Predictions of a model fitted to DFT for known or invented materials (not simulated directly).

With ML-r2SCAN meta-GGA, we obtain for ScNi4Sn (No. 216) (remark: without LO-TO splitting) a highest optical phonon frequency at Γ of 332 1/cm.
Calculations on CsRbPdF4 (No. 47) with ML-r2SCAN meta-GGA (remark: without LO-TO splitting) yield a highest optical phonon frequency at Γ of 542 1/cm.
With ML-r2SCAN meta-GGA, we obtain for BaSr5Nb2O8(AsO4)2 (P2) (remark: without LO-TO splitting) a highest optical phonon frequency at Γ of 899 1/cm.
With ML-r2SCAN meta-GGA, we obtain for KZnB3O6 (No. 2) (remark: without LO-TO splitting) a highest optical phonon frequency at Γ of 1514 1/cm.
Calculations on lithium aluminum telluride (LiAlTe2) (No. 112) with ML-r²SCAN+rVV10 (remark: without LO-TO splitting) yield a highest optical phonon frequency at Γ of 379 1/cm.
Calculations on MgBe3Sb16Te7Se21 (P4/nbm) with ML-r2SCAN meta-GGA (remark: without LO-TO splitting) yield a highest optical phonon frequency at Γ of 504 1/cm.
Calculations on RbBiS2 (R-3m) with ML-r²SCAN+rVV10 (remark: without LO-TO splitting) yield a highest optical phonon frequency at Γ of 247 1/cm.
Calculations on Sr5OS4 (No. 119) with ML-r2SCAN meta-GGA (remark: without LO-TO splitting) yield a highest optical phonon frequency at Γ of 334 1/cm.
With ML-r2SCAN meta-GGA, we obtain for Ta4VS8 (P21212) (remark: without LO-TO splitting) a highest optical phonon frequency at Γ of 421 1/cm.
With ML-r²SCAN+rVV10, we obtain for SrGa2Se2S2 (No. 2) (remark: without LO-TO splitting) a highest optical phonon frequency at Γ of 377 1/cm.
With ML-r2SCAN meta-GGA, we obtain for MnFe2Al5 (No. 123) (remark: without LO-TO splitting) a highest optical phonon frequency at Γ of 404 1/cm.
With ML-r2SCAN meta-GGA, we obtain for gadolinium oxyhydride (GdHO) (No. 129) (remark: without LO-TO splitting) a highest optical phonon frequency at Γ of 1098 1/cm.
With ML-r2SCAN meta-GGA, we obtain for BaAcAl3Te7 (No. 35) (remark: without LO-TO splitting) a highest optical phonon frequency at Γ of 358 1/cm.
Calculations on BiSnI5 (C2/m) with ML-r²SCAN+rVV10 (remark: without LO-TO splitting) yield a highest optical phonon frequency at Γ of 139 1/cm.
Calculations on Cd2AuAlS4 (No. 121) with ML-r2SCAN meta-GGA (remark: without LO-TO splitting) yield a highest optical phonon frequency at Γ of 423 1/cm.
With ML-r²SCAN+rVV10, we obtain for Eu4OI6 (P63mc) (remark: without LO-TO splitting) a highest optical phonon frequency at Γ of 317 1/cm.
Calculations on C10H6CaAs4O4 (I41/amd) with ML-r²SCAN+rVV10 (remark: without LO-TO splitting) yield a highest optical phonon frequency at Γ of 3279 1/cm.
Calculations on MgCd2As2 (No. 107) with ML-r²SCAN+rVV10 (remark: without LO-TO splitting) yield a highest optical phonon frequency at Γ of 261 1/cm.
With ML-r²SCAN+U, we obtain for Ag5Ca2F12 (No. 12) (remark: without LO-TO splitting) a highest optical phonon frequency at Γ of 461 1/cm.
With ML-r2SCAN meta-GGA, we obtain for Cs2Li2HfPo4 (Pca21) (remark: without LO-TO splitting) a highest optical phonon frequency at Γ of 328 1/cm.
Calculations on K2SrPaTe4 (P2/m) with ML-r²SCAN+rVV10 (remark: without LO-TO splitting) yield a highest optical phonon frequency at Γ of 159 1/cm.
With ML-r²SCAN+rVV10, we obtain for AgGe2SbSe6 (No. 15) (remark: without LO-TO splitting) a highest optical phonon frequency at Γ of 285 1/cm.
With ML-r2SCAN meta-GGA, we obtain for PdCrGeS4 (No. 74) (remark: without LO-TO splitting) a highest optical phonon frequency at Γ of 381 1/cm.
Calculations on SrGeV2O8 (No. 15) with ML-r2SCAN meta-GGA (remark: without LO-TO splitting) yield a highest optical phonon frequency at Γ of 985 1/cm.